Estimates, from a fitted model

# ML-estimated volume per atom [Å³]; ML-estimated melting point [kelvin]; ML-estimated bulk modulus [GPa]
Rb2Zn3Se4 (Ibam): 26.9 1277 29
Rb3Sb2RuO9: 15.93 1338 56
Mg2C7S2O7 (P212121): 16.01 693 24
Li0.2AlAg0.8Se2: 23.7 1192 50
La2SiBr2: 32.5 1365 27
H8WC5Br4O2: 14.74 449 10
Rb0.02Cs0.98F: 27.2 956 25
Cu2C3N4H5SBr2: 13.50 524 19
C10H14Br0.97Cl0.03O2: 9.58 368 10
Cu6H6NS2Cl: 12.32 777 46
Mn1.48Ni0.52Ta2S6 (C2/m): 18.35 1421 75
Ca2MgAs2: 25.3 1597 47
Ca1.67Nd0.33CoO4 (No. 139): 12.12 1662 130
TeH2C6Br2O2: 16.32 531 11
Sr2Zn3Bi2O2: 20.8 1279 57
Ru3K2OF12: 14.27 803 37
Gd4Mg6MnSb10S28: 22.7 1105 43
K3Nb2Te11As (No. 9): 33.4 857 18
Rb7Ir3AuF22: 16.68 784 24
BH4Mo6SeBr3O2: 15.72 1023 54
LiNbAl0.0203In0.0067O3: 10.60 1510 120
Na2Sm2Sb2S9: 23.8 1062 38
Hg2Bi2S7: 24.3 867 36
VSm3O10: 13.68 1530 110
InPd4: 15.50 1600 160
LiPBiO5: 12.25 1200 70
Nd4Ge(SeO)4: 20.0 1736 80
K2PPt: 26.4 1070 29
CeP5BrO11 (No. 14): 15.88 952 33
BaNa6ClO2F3: 16.68 1120 41
K3Ta3Ge2O13 (No. 189): 14.16 1612 110
Na3GaP3NO9: 12.49 1133 52